Machine-learning estimates.

O_{i} migration in hexagonal Pb2TlO [P6_3/mmc, #194] (path: the easiest) was studied in ML-r2SCAN on a learned potential's paths, where its migration energy barrier equals 0.5 eV.

Ti8PdSn2 [C2/m] was studied in ML-r²SCAN, where its estimated electronic band gap equals 0.0 eV.

amorphous niobium titanium oxynitride (Ti/(Nb+Ti) = 0.16, N/(N+O) = 0.35) was studied in ML-r2SCAN+rVV10 (remark: a learned potential made the glass), where its E_form equals -2.3 eV/atom.

Within ML-r²SCAN, monoclinic aluminum vanadate [C2/m, #12] is found to have a bulk modulus of 187 GPa.

The neutral Mg vacancy (V_{Mg}) in rhombohedral Mg2P2Se6 [R-3, #148] (under magnesium-rich conditions) was studied in ML-r2SCAN+rVV10, where its defect formation enthalpy ΔHf equals 5.0 eV.

Within ML-HSE, orthorhombic YInAl2O6 [Pmn2_1, #31] is found to have an estimated electronic band gap of 5.3 eV.

Within ML-HSE, orthorhombic Ra2PO2N2H [P2_12_12_1, #19] is found to have an estimated electronic band gap of 4.5 eV.

a-Mg0.09Ge0.08Te0.4Se0.43 was studied in ML-r2SCAN+D3 (remark: a learned potential made the glass), where its E_form equals -0.1 eV/atom.

monoclinic Na3ScIn2S6 [C2/m, #12] was studied in ML-r²SCAN, where its average electron effective mass equals 0.7 mₑ.

rhombohedral ScCr4N8 [R-3m, #166] was studied in ML-r²SCAN, where its E_f equals -0.5 eV/atom.

tetragonal Sc4ZrAg3 [P4/mmm, #123] was studied in ML-r²SCAN, where its modulus of rigidity equals 32 GPa.

Within ML-r2SCAN+rVV10, the (10-11) surface of Nd3Ti [P63/mmc] is found to have a WF of 3.1 eV.

Within ML-r2SCAN+rVV10, hexagonal W2Si3P3SeS3 [P-6, #174] is found to have a modulus of rigidity of 30 GPa.

HfGe/cadmium sulfide (000-1) was studied in ML-r2SCAN with HSE06 band edges (remark: this method failed a lab check), where its electron Schottky barrier equals 0.4 eV.

Within ML-r2SCAN+U, monoclinic Bi3O4(NO3)2 [P2, #3] is found to have a modulus of rigidity of 23 GPa.

Within ML-r²SCAN, the (105) surface of MoAl2 [I4/mmm] is found to have a WF of 4.4 eV.

hexagonal SrIn2P2 [P6_3/mmc, #194] was studied in ML-r2SCAN+rVV10, where its isotope-pure κph at room temperature, averaged over directions (BTE, r2SCAN) equals 8 W/m-K.

A F substitutional on S (F_{S}) in wurtz-stannite Ag2CdGeS4 was studied in ML-DD-RSH-CAM (remark: further charges may be stable), where its E(+1/0) - E_VBM equals 1.9 eV.

Within ML-r²SCAN, a stack with a mixed oxide of calcium (50%) and ytterbium (50%) between amorphous SiO2 and amorphous HfO2 (remark: a learned potential made the glass; this method failed a lab check; the HfO2 is largely crystalline) is found to have a Vth shift of -0.60 V.

The neutral La vacancy (V_{La}) in orthorhombic lanthanum gallate [Pnma, #62] (under lanthanum-rich conditions) was studied in ML-r²SCAN, where its defect formation enthalpy ΔHf equals 13.5 eV.

Within ML-r2SCAN+rVV10, tetragonal germanium tetrafluoride [I4/mmm, #139] (calculated at 300 K) is found to have a phonon thermal conductivity of the isotopically pure crystal of 6 W/m-K.

Within ML-r²SCAN, tetragonal SrYb6Cd2Pd6 [I4_1md, #109] is found to have a modulus of rigidity of 26 GPa.

Within ML-r2SCAN+rVV10, vanadium(110)/sodium oxide (111) (antifluorite structure) (remark: this method failed a lab check) is found to have a work of interfacial separation per unit area of 0.6 J m-2.

trigonal Ra2SrSe3 [P-3m1, #164] was studied in ML-r2SCAN+rVV10, where its hole mass equals 1.0 mₑ.

monoclinic Rb2AsS3 [C2/m, #12] was studied in ML-r2SCAN+rVV10, where its isotope-pure κph at room temperature, averaged over directions (BTE, r2SCAN) equals 0.5 W/m-K.

Within ML-HSE, monoclinic ZnSn(AsO4)2 [C2/m, #12] is found to have an ion-clamped dielectric constant of 3.3.

Within ML-r²SCAN, tetragonal CaCuCrCl6 [P4_2nm, #102] is found to have a hole mass of 7 mₑ.

Within ML-r2SCAN with HSE06 band edges, PdBi2 on AlSb(110) (remark: this method failed a lab check) is found to have an electron Schottky barrier of 1.0 eV.

monoclinic Ir4InAl(10-1) [P2_1/m, #11] was studied in ML-RPBE, where its RPBE-calculated hydrogen adsorption energy ΔE_H* equals -0.5 eV.

A dilute Ca solute in Re [P63/mmc] was studied in ML-r²SCAN, where its dissolution energy from the elemental solute equals 3.8 eV.

Within ML-r²SCAN, amorphous Co72P17B11 (remark: a learned potential made the glass; the modulus is about 15% above a fully relaxed glass's) is found to have an elastic modulus of 171 GPa.

the magnesium heptaboride (010)/strontium hydride chloride (001) heterojunction was studied in ML-r2SCAN+rVV10 with HSE06 band edges, where its ΔEv (MgB7 relative to SrHCl) equals 2.6 eV.